| Crystal | Space group | System | Method | Remark | Result |
|---|---|---|---|---|---|
| CaNiIn4 | Cmcm | neutral In vacancy, In-rich | ML-r2SCAN | - | formation energy E_f 1.06 eV |
| junction between In0.375Ga0.625As0.375Sb0.625 and GaSb, (001) orientation, at the in-plane lattice constant of In0.75Al0.25As | - | - | ML-HSE06 + spin-orbit coupling | this method failed a lab check | VBO (In0.375Ga0.625As0.375Sb0.625 relative to GaSb) -0.17 eV |
| KGeBr4 | Pnna, no. 52 | - | ML-r²SCAN+rVV10 | - | effective mass of electrons 1.64 m_0 |
| film of PbTiO3(100) (P4mm) on CsF(100) (Fm-3m) | - | - | ML-r²SCAN+rVV10 with HSE06 band edges | - | VBO (PbTiO3 relative to CsF) 3.16 eV |
| LiTbC2 | Amm2, no. 38 | neutral C monovacancy, C-rich limit | ML-r2SCAN | - | formation energy E_f 1.60 eV |
| a-Bi2O3-ZrO2 (molar ratio 61.3:38.7) | - | - | ML-r²SCAN+rVV10 | a learned potential made the glass | density 7.71 g/cm³ |
| CdNa2Se2 | Pbcn, no. 60 | - | ML-r2SCAN | - | ε(0) 10.6 |
| WNiRh6 | P4/mmm | neutral Rh vacancy, Rh-rich | ML-r2SCAN | - | formation energy E_f 2.15 eV |